* cubic ScYLa6Se12 (Ia-3, no. 206): ML-DD-RSH-CAM with spin-orbit coupling estimated E_gap 2.94 eV
* triclinic RuSiO4 (P1, no. 1): ML-HSE06 hybrid DFT estimated E_gap 1.51 eV
* hexagonal Mo2Fr3I9 (P63/mmc, no. 194): ML-HSE06 hybrid DFT estimated E_gap 2.70 eV
* monoclinic Mn2Cs3Se4 (C2/c, no. 15): ML-HSE06 hybrid DFT estimated E_gap 0.07 eV
* monoclinic Li4Cs2O3 (C2/m, no. 12): ML-GW (G0W0 from r2SCAN) estimated E_gap 4.78 eV
* tetragonal K2SeBr4 (P4/mmm, no. 123): ML-HSE06 hybrid DFT estimated E_gap 2.64 eV
* trigonal NiZn18Sb18 (P3m1, no. 156): ML-HSE06 hybrid DFT estimated E_gap 0.00 eV
* K4CuAgC2 (Amm2): ML-HSE06 hybrid DFT estimated E_gap 0.69 eV
* tetragonal Pd3SrNa3F19 (P4/mnc, no. 128): ML-HSE06 hybrid DFT estimated E_gap 1.27 eV
* monoclinic Ag4Ta2K4Te11S (P21/c, no. 14): ML-DD-RSH-CAM with spin-orbit coupling estimated E_gap 1.48 eV
* Pb2HfGeO6 (R3m): ML-PBE0 estimated E_gap 4.53 eV
* orthorhombic GaYF6 (Ibam, no. 72): ML-DD-r2SCANH with spin-orbit coupling estimated E_gap 11.26 eV
* cubic ScAgSe2 (Fd-3m, no. 227): ML-HSE06 hybrid DFT estimated E_gap 1.67 eV
* Cs9ScTe6 (I4/m): ML-HSE06 hybrid DFT estimated E_gap 2.52 eV
* orthorhombic SnAg2BaS4 (I222, no. 23): ML-HSE06 hybrid DFT estimated E_gap 1.35 eV
* monoclinic MoCeTe3I (C2/m, no. 12): ML-HSE06 hybrid DFT estimated E_gap 0.39 eV
* cubic Sc2HgO4 (Fd-3m, no. 227): ML-HSE06 hybrid DFT estimated E_gap 2.82 eV
* orthorhombic Ca2PH (Cmcm, no. 63): ML-HSE06 hybrid DFT estimated E_gap 1.75 eV
* rhombohedral Ta2MnF12 (R-3, no. 148): ML-HSE06 hybrid DFT estimated E_gap 5.59 eV
* orthorhombic AuPd2Ge (Fmmm, no. 69): ML-HSE06 hybrid DFT estimated E_gap 0.00 eV
* orthorhombic SrLiAsS4 (Ama2, no. 40): ML-HSE06 hybrid DFT estimated E_gap 2.84 eV
* YBr3 (Pnma): ML-HSE06 hybrid DFT estimated E_gap 4.64 eV
* Li2SeBr6 (P-31m): ML-HSE06 hybrid DFT estimated E_gap 2.90 eV
* FrNiO2 (Cmce): ML-HSE06 hybrid DFT estimated E_gap 2.80 eV